Properties predicted by machine learning (not simulated directly)

monolayer MoSSe (S side down) supported on Rh (100) by ML-r2SCAN+rVV10 with HSE06 band edges (remark: this method failed a lab check) -> electron barrier 0.75 eV
monolayer InSe supported on Sc (0001) by ML-r2SCAN+rVV10 with HSE06 band edges (remark: this method failed a lab check) -> electron barrier 0.91 eV
monolayer InSe supported on ZrSiTe by ML-r2SCAN+rVV10 with HSE06 band edges (remark: this method failed a lab check) -> electron barrier 0.86 eV
monolayer MoSi2N4 supported on Ta2Se by ML-r2SCAN+rVV10 with HSE06 band edges (remark: this method failed a lab check) -> electron barrier 0.29 eV
monolayer ZrS2 supported on In (001) by ML-r2SCAN+rVV10 with HSE06 band edges (remark: this method failed a lab check) -> electron barrier 0.31 eV
monolayer SnO supported on VSe2 by ML-r2SCAN+rVV10 with HSE06 band edges (remark: this method failed a lab check) -> electron barrier 2.77 eV
monolayer Bi2Te3 supported on Ni (100) by ML-r2SCAN+rVV10 with HSE06 band edges (remark: this method failed a lab check) -> electron barrier -0.61 eV
monolayer PbI2 supported on HfSiS by ML-r2SCAN+rVV10 with HSE06 band edges (remark: this method failed a lab check) -> electron barrier 0.48 eV
monolayer MoS2 supported on Ni (100) by ML-r2SCAN+rVV10 with HSE06 band edges (remark: this method failed a lab check) -> electron barrier 0.82 eV
monolayer GaTe supported on Ir (110) by ML-r2SCAN+rVV10 with HSE06 band edges (remark: this method failed a lab check) -> electron barrier 0.85 eV
monolayer WSSe (S side down) supported on Cu (111) by ML-r2SCAN+rVV10 with HSE06 band edges (remark: this method failed a lab check) -> electron barrier 0.43 eV
monolayer MoS2 on Zr(0001) by ML-r2SCAN+rVV10 with HSE06 band edges (remark: this method failed a lab check) -> electron barrier 0.80 eV
monolayer SnS supported on VN (100) by ML-r2SCAN+rVV10 with HSE06 band edges (remark: this method failed a lab check) -> electron barrier 0.60 eV
monolayer PtS2 on ZrTe2 by ML-r2SCAN+rVV10 with HSE06 band edges (remark: this method failed a lab check) -> electron barrier 0.79 eV
monolayer SnSe2 supported on In (101) by ML-r2SCAN+rVV10 with HSE06 band edges (remark: this method failed a lab check) -> electron barrier 0.03 eV
monolayer ZrS2 supported on Co (10-10) by ML-r2SCAN+rVV10 with HSE06 band edges (remark: this method failed a lab check) -> electron barrier 0.50 eV
monolayer ZrS2 supported on TiTe2 by ML-r2SCAN+rVV10 with HSE06 band edges (remark: this method failed a lab check) -> electron barrier 0.28 eV
monolayer WSSe (S side down) supported on graphite by ML-r2SCAN+rVV10 with HSE06 band edges (remark: this method failed a lab check) -> electron barrier 0.49 eV
monolayer Bi2Se3 supported on ZrSiSe by ML-r2SCAN+rVV10 with HSE06 band edges (remark: this method failed a lab check) -> electron barrier -0.42 eV
monolayer ZrSe2 supported on VTe2 by ML-r2SCAN+rVV10 with HSE06 band edges (remark: this method failed a lab check) -> electron barrier 0.24 eV
monolayer ZrNCl supported on TaSe2 by ML-r2SCAN+rVV10 with HSE06 band edges (remark: this method failed a lab check) -> electron barrier 0.99 eV
monolayer Bi2Se3 on NbC(100) by ML-r2SCAN+rVV10 with HSE06 band edges (remark: this method failed a lab check) -> electron barrier -0.89 eV
monolayer BiOBr on Cu(111) by ML-r2SCAN+rVV10 with HSE06 band edges (remark: this method failed a lab check) -> electron barrier -0.41 eV
monolayer MoTe2 supported on In (101) by ML-r2SCAN+rVV10 with HSE06 band edges (remark: this method failed a lab check) -> electron barrier 0.36 eV